- BeSiAsP (I2₁2₁2₁), Rh substitutional on Be, in the growth that favours it most: ML-r2SCAN with HSE06 band edges (remark: further charges may be stable) ΔHf (EF = E_VBM + Eg/2) 2.2 eV
- crystalline Ni3W on amorphous Al2O3: ML-r2SCAN meta-GGA (remark: a learned potential made the glass) unrelaxed W_sep 2.0 J m-2